Estimates, from a fitted model

Columns: ML-estimated formation enthalpy [eV/atom]; ML-estimated room-temperature thermal conductivity [W/(m K)]; ML-estimated Young modulus [GPa]; ML-estimated compression modulus [GPa]; ML-estimated shear modulus G [GPa]
MgH8Br2O4: -1.25 1.50 30 22.9 11.6
VHg₃: 0.10 17.1 69 71 25.6
PtBr₂: -0.32 3.78 23 18.6 8.7
InIO: -1.29 2.81 44 32.6 17.7
CaMoS₄: -1.06 2.40 43 43.4 16.8
La₆N₅: -1.51 7.0 110 99 42.6
MnZn2: -0.09 24.5 120 86 46.0
Ag₃SbSe₃: -0.18 0.258 18 26.4 6.8